Estimates for ideal, clean interfaces

TmMg(100) (Pm$\bar{3}$m) grown on Yb(110) (Fm$\bar{3}$m)
functional: ML-estimated r²SCAN+rVV10
work of separation: 1.87 J/m²

AgScO$_{2}$(11$\bar{2}$0) (R$\bar{3}$m) grown on FeAs$_{2}$(010) (Pnnm)
functional: ML-estimated r²SCAN+rVV10
work of separation: 0.69 J/m²

Mg$_{2}$Ge(110) (Fm$\bar{3}$m) grown on Bi$_{2}$Sn$_{2}$O$_{7}$(110) (Fd$\bar{3}$m)
functional: ML-estimated r²SCAN+rVV10
work of separation: 1.65 J/m²

Mo$_{3}$Ge(100) (Pm$\bar{3}$n) grown on MoO$_{2}$(001) (P4$_{2}$/mnm)
functional: ML-estimated r²SCAN+rVV10
work of separation: 3.31 J/m²

TaN(10$\bar{1}$0) (P$\bar{6}$2m) grown on SrAl$_{4}$O$_{7}$(001) (C2/c)
functional: ML-estimated r²SCAN+rVV10
remark: this method failed a lab check: work of separation
work of separation: 2.29 J/m²

TaIr$_{3}$(111) (Pm$\bar{3}$m) grown on SnO$_{2}$(101) (P4$_{2}$/mnm)
functional: ML-estimated r²SCAN+rVV10
remark: this method failed a lab check: work of separation
work of separation: 3.11 J/m²

Ca(111) on Mo2N(001) (anti-anatase structure)
functional: ML-estimated r²SCAN+rVV10
remark: this method has passed no lab check, and failed one on pairs that react
work of separation: 1.83 J/m²

NbN(100) (Fm$\bar{3}$m) grown on SnSe(010) (Cmcm)
functional: ML-estimated r²SCAN+rVV10
remark: this method failed a lab check: work of separation
work of separation: 1.22 J/m²

C2/m Ga2O3(100) on C2/c Ba2ZnO3(001)
functional: ML-estimated r²SCAN+rVV10
work of separation: 1.15 J/m²

Cmc21 Ag2GeS3(100) on R-3m TlErS2(0001)
functional: ML-estimated r²SCAN+rVV10
work of separation: 0.24 J/m²

anti-anatase-structured Mo$_{2}$N(100) with an Au(111) overlayer
functional: ML-estimated r²SCAN+rVV10
remark: this method has passed no lab check, and failed one on pairs that react
work of separation: 2.65 J/m²

Ir(110) (Fm$\bar{3}$m) grown on BaTiO$_{3}$(100) (P4mm)
functional: ML-estimated r²SCAN+rVV10
remark: this method failed a lab check: work of separation
work of separation: 2.23 J/m²